Surrogate-model predictions

At the estimated HSE06 level, O on Zr's site next to Si on Zr's site in monoclinic ZrO2 (P21/c) shows a binding energy Eb (neutral pair from neutral constituents, isolated defects minus complex) of 0.9 eV.